Estimated by a model fitted to DFT

With estimated r2SCAN+rVV10, we obtain for orthorhombic PtSi(100)/tetragonal NbGa<sub>3</sub>(101) a work of separation of 3.14 J m-2.

With estimated r2SCAN+rVV10, we obtain for Fm-3m Co2FeSi(100) on F-43m TmNiSb(100) (remark: this method failed a lab check: work of separation) a work of separation of 3.22 J m-2.

With estimated r2SCAN+rVV10, we obtain for triclinic CaGe<sub>2</sub>O<sub>5</sub>(100)/hexagonal CdSe(11-20) a work of separation of 0.43 J m-2.

Calculations on hexagonal Ti<sub>3</sub>Al(0001)/tetragonal PbClF(001) with estimated r2SCAN+rVV10 (remark: this method failed a lab check: work of separation) yield a work of separation of 1.33 J m-2.

Calculations on Pm-3m ScAl3(100) on P63/mmc Sr(10-10) with estimated r2SCAN+rVV10 yield a work of separation of 1.56 J m-2.

With estimated r2SCAN+rVV10, we obtain for tetragonal TiAl<sub>3</sub>(112)/orthorhombic Sb<sub>2</sub>Se<sub>3</sub>(100) (remark: this method failed a lab check: work of separation) a work of separation of 1.27 J m-2.

Calculations on hexagonal NbN(10-10)/tetragonal Pd<sub>4</sub>S(001) with estimated r2SCAN+rVV10 yield a work of separation of 1.97 J m-2.

With estimated r2SCAN+rVV10, we obtain for P6/mmm LaGa2(10-12) on Pa-3 RuSe2(100) (remark: this method failed a lab check: work of separation) a work of separation of 1.9 J m-2.

Calculations on cubic ThTe(110)/monoclinic Ca<sub>3</sub>WO<sub>6</sub>(001) with estimated r2SCAN+rVV10 (remark: this method failed a lab check: work of separation) yield a work of separation of 1.8 J m-2.

Calculations on Rh(001) on SrF2(111) (fluorite structure) with estimated r2SCAN+rVV10 (remark: this method failed a lab check: a work of adhesion's change between two substrates) yield a work of separation of 0.68 J m-2.

Calculations on C2/m Nb2Se(100) on P6/mmm ThIr5(11-21) with estimated r2SCAN+rVV10 yield a work of separation of 3.23 J m-2.

Calculations on tetragonal CuAl<sub>2</sub>(110)/cubic K<sub>2</sub>Te(111) with estimated r2SCAN+rVV10 (remark: this method failed a lab check: work of separation) yield a work of separation of 0.4 J m-2.

Calculations on cubic YPt<sub>3</sub>(100)/orthorhombic BaZnF<sub>4</sub>(010) with estimated r2SCAN+rVV10 (remark: this method failed a lab check: work of separation) yield a work of separation of 0.74 J m-2.

With estimated r2SCAN+rVV10, we obtain for orthorhombic Ta<sub>3</sub>N<sub>5</sub>(110)/hexagonal WSe<sub>2</sub>(0001) a work of separation of 0.49 J m-2.

Calculations on orthorhombic Nb<sub>2</sub>C(011)/tetragonal Cu<sub>2</sub>ZnSnSe<sub>4</sub>(100) with estimated r2SCAN+rVV10 (remark: this method failed a lab check: work of separation) yield a work of separation of 2.68 J m-2.

With estimated r2SCAN+rVV10, we obtain for P42/mnm RuO2(110) on I-43m Ca4Al6O13(100) (remark: this method failed a lab check: work of separation) a work of separation of 1.03 J m-2.

Calculations on tetragonal TaO<sub>2</sub>(101)/orthorhombic Cu<sub>2</sub>SnTe<sub>3</sub>(121) with estimated r2SCAN+rVV10 yield a work of separation of 1.36 J m-2.

Calculations on tetragonal Pt<sub>2</sub>Si(112)/tetragonal Zr<sub>3</sub>Si(110) with estimated r2SCAN+rVV10 yield a work of separation of 4.2 J m-2.

Calculations on the W(110)/Li<sub>2</sub>O(111) interface with estimated r2SCAN+rVV10 (remark: this method failed a lab check: a work of adhesion's change between two substrates) yield a work of separation of 0.5 J m-2.

Calculations on orthorhombic ZrO<sub>2</sub>(100)/cubic K<sub>3</sub>AuO(100) with estimated r2SCAN+rVV10 yield a work of separation of 0.76 J m-2.

With estimated r2SCAN+rVV10, we obtain for the Cd(0001)/BaO(110) interface (remark: this method failed a lab check: a work of adhesion's change between two substrates) a work of separation of 0.88 J m-2.

With estimated r2SCAN+rVV10, we obtain for cubic ScPdSb(100)/cubic DyNiSb(100) a work of separation of 2.64 J m-2.

Calculations on tetragonal Ga<sub>2</sub>AsP(001) [zincblende (100)]/orthorhombic AgCuS(010) with estimated r2SCAN+rVV10 yield a work of separation of 1.19 J m-2.

With estimated r2SCAN+rVV10, we obtain for hexagonal Zr<sub>2</sub>InN(10-10)/hexagonal Co(10-10) a work of separation of 2.27 J m-2.

Calculations on trigonal Ta<sub>2</sub>C(0001)/orthorhombic KCuO<sub>2</sub>(010) with estimated r2SCAN+rVV10 (remark: this method failed a lab check: work of separation) yield a work of separation of 0.37 J m-2.

Calculations on tetragonal CuInS<sub>2</sub>(101)/cubic ZnRh<sub>2</sub>O<sub>4</sub>(110) with estimated r2SCAN+rVV10 yield a work of separation of 1.73 J m-2.

Calculations on tetragonal Mo<sub>2</sub>N(100)/orthorhombic PtGe<sub>2</sub>(010) with estimated r2SCAN+rVV10 yield a work of separation of 2.59 J m-2.

Calculations on cubic Mg<sub>2</sub>Si(110)/orthorhombic AlTaO<sub>4</sub>(010) with estimated r2SCAN+rVV10 yield a work of separation of 1.25 J m-2.

Calculations on cubic Au(111)/orthorhombic ZrGe(001) with estimated r2SCAN+rVV10 yield a work of separation of 2.3 J m-2.

Calculations on Ima2 Ba2In2O5(100) on F-43m InP(100) with estimated r2SCAN+rVV10 yield a work of separation of 3.95 J m-2.

With estimated r2SCAN+rVV10, we obtain for tetragonal NbIr(101)/hexagonal Ti(10-11) a work of separation of 4.6 J m-2.

Calculations on cubic ZrIr<sub>3</sub>(111)/cubic Cr<sub>3</sub>Si(111) with estimated r2SCAN+rVV10 yield a work of separation of 5.01 J m-2.